# Approximate values from a learned model for materials that may not exist (not first-principles results)

compound, symmetry, system, method, remark, result
Ag1 Cl6 Ge2 Li1, Pa-3, -, ML-r2SCAN, -, electron effective mass m* 1.86 m0
TaCo3Ga2, P-3m1, -, ML-r2SCAN, -, incompressibility 205 GPa
Br6 Ge6 Li15 N11, I4mm, N_{i}, ML-r2SCAN with HSE06 band edges, further charges may be stable, (1+/0) donor level above the valence band 1.45 eV
β-AlxIn1−xGaO3 (x = 0.75)/β-Al1.25In0.5Ga0.25O3 heterostructure on a (010) β-Al0.5Ga1.5O3 substrate, -, -, an ML model of a dielectric-dependent hybrid + spin-orbit coupling, this method failed a lab check, conduction band discontinuity ΔEc (positive if higher in β-Al1.25In0.5Ga0.25O3) -0.16 eV
TaW3, R-3m, (10-14) surface, ML-r2SCAN, -, E_vac − EF 4.23 eV
Rh(001) on CdF2(110) (fluorite structure), -, -, ML-r2SCAN+rVV10, this method failed a lab check, work of interfacial separation per unit area 1.31 J/m2
Be3 Fe2 Ru1, C2/m, (110) slab, ML-r2SCAN, -, E_vac − EF 4.64 eV
Ge3 S6 Y2, Cm, -, ML-r2SCAN+rVV10, -, predicted energy gap 0.98 eV